Machine-learning estimates, not calculations

| Formula | Space group | System | Theory | Result |
|---|---|---|---|---|
| orthorhombic hafnia (HfO2) | Pca2_1, No. 29 | C–In defect pair (CO–InHf) | estimated HSE06 | binding energy E_b (neutral pair from neutral constituents, > 0 is attractive) 3.11 eV |
| α-aluminum oxide | - | C–Sc defect pair (CO–ScAl) | ML-predicted HSE06 | binding energy E_b (C_O′ + Sc_Al^{×} -> (C_O-Sc_Al)′, > 0 is attractive) 0.21 eV |
| alpha-quartz GeO2 | P3121 | Li on Ge's site next to Mn on Ge's site | estimated HSE06 | binding energy E_b (Li_Ge^{•} + Mn_Ge^{•} -> (Li_Ge-Mn_Ge)^{••}, > 0 is attractive) 0.47 eV |
| 4H-silicon carbide | P6_3mc, No. 186 | F–Sn defect pair (FC–SnC) | ML-predicted HSE06 | binding energy E_b (F_C^{•} + Sn_C^{×} -> (F_C-Sn_C)^{•}, > 0 is attractive) 1.52 eV |
| silicon-I | - | Pt–Cl defect pair (Pt_Si–Cl_i) | surrogate HSE06 | binding energy E_b (Fermi level in the middle of the gap, > 0 is attractive) 0.96 eV |
| β-gallium(III) oxide | C2/m, No. 12 | Ta–H defect pair (Ta_Ga–H_i) | surrogate HSE06 | binding energy E_b (neutral pair from neutral constituents, > 0 is attractive) 0.14 eV |
| monoclinic zirconium dioxide | P2_1/c, No. 14 | La–Li defect pair (La_Zr–Li_i) | ML-estimated HSE06 | binding energy E_b (La_Zr′ + Li_i′ -> (La_Zr-Li_i)′′, > 0 is attractive) 0.11 eV |